Surrogate-model predictions

When the Mn-Ta pair (Mn_i–Ta_Zn) in wurtzite zinc(II) oxide is calculated with ML-predicted DFT-HSE06 (remark: shallow levels aren't counted), the transition level above valence band (+3/+2) is 1.38 eV. We ran ML-predicted DFT-HSE06 on the Li-Te pair (Li_i–Te_Ge) in diamond-cubic germanium (remark: shallow levels aren't counted) and found that its transition level above valence band (+3/+1) is 0.44 eV. We ran ML-predicted DFT-HSE06 on the Nb-In pair (Nb_Ga–In_Ga) in beta-gallia (remark: shallow levels aren't counted) and found that its transition level above valence band (+1/0) is 3.59 eV. We ran ML-DFT-HSE06 on P on O's site next to interstitial Be in α-quartz SiO2 (P3221) (remark: shallow levels aren't counted) and found that its transition level above valence band (+3/+2) is 0.8 eV. We ran ML-estimated DFT-HSE06 on Fe on Al's site next to N on O's site in α-Al2O3 (R-3c) (remark: shallow levels aren't counted) and found that its transition level above valence band (+2/+1) is 1.15 eV. We ran surrogate DFT-HSE06 on the Na-Ca pair (Na_Zn–Ca_Zn) in sphalerite (zinc(II) sulfide) (remark: shallow levels aren't counted) and found that its transition level above valence band (0/-1) is 0.17 eV. We ran ML-DFT-HSE06 on the Na-Al pair (Na_Sn–Al_Sn) in tetragonal stannous oxide (remark: shallow levels aren't counted) and found that its transition level above valence band (0/-2) is 0.54 eV. We ran ML-estimated DFT-HSE06 on the S-Na pair (S_O–Na_Y) in cubic yttrium(III) oxide (remark: shallow levels aren't counted) and found that its transition level above valence band (+4/+2) is 0.8 eV.